Estimated by a model fitted to DFT

When a TaS2(0001) (P63/mmc)/AgAlTe2(110) (I-42d) stack is calculated with ML-predicted r2SCAN+rVV10 (remark: this method failed a lab check: work of separation), the ideal work of separation (W_sep) is 0.2 J/m².
We ran ML-predicted r2SCAN+rVV10 on Cu(111) on ruthenium diboride-structured RuB2(110) (remark: this method has passed no lab check, and failed one on pairs that react) and found that its separation work is 3.4 J/m².
When an Y6WO12(10-11) (R-3)/RbTmO2(10-14) (R-3m) stack is calculated with ML-predicted r2SCAN+rVV10, the ideal work of separation (W_sep) is 1.2 J/m².
When I4/mmm Pa(101) on Fd-3m LiZn(100) is calculated with ML-predicted r2SCAN+rVV10, the ideal work of separation (W_sep) is 2.8 J/m².
When Fm-3m Au(110) on P-3m1 Mg3Sb2(10-11) is calculated with ML-predicted r2SCAN+rVV10 (remark: this method failed a lab check: work of separation), the ideal work of separation (W_sep) is 1.6 J/m².
We ran ML-predicted r2SCAN+rVV10 on Fddd TiSi2(111) on P4/mmm FePt(100) and found that its ideal work of separation (W_sep) is 3.9 J/m².
We ran ML-predicted r2SCAN+rVV10 on a BaMg2P2(10-11) (P-3m1)/KCl(100) (Fm-3m) stack and found that its ideal work of separation (W_sep) is 0.5 J/m².
We ran ML-predicted r2SCAN+rVV10 on a VP(10-10) (P63/mmc)/Nb5Se4(110) (I4/m) stack and found that its ideal work of separation (W_sep) is 1.1 J/m².